Estimates from a network trained on simulations for possibly hypothetical materials (not calculations)

- SiGe (Ge fraction 0.90625)/Cd0.75Mg0.25S0.6875Se0.3125 heterojunction, pseudomorphic on GaAs0.5625Sb0.4375(110): ML-HSE06 + spin-orbit coupling (remark: this method failed a lab check) VBM of Si0.09375Ge0.90625 relative to Cd0.75Mg0.25S0.6875Se0.3125 1.99 eV
- Fd-3m ZrMo2(111) on P-6m2 MoP(0001): ML-r2SCAN+rVV10 (remark: this method failed a lab check) W_sep 6.00 J/m^2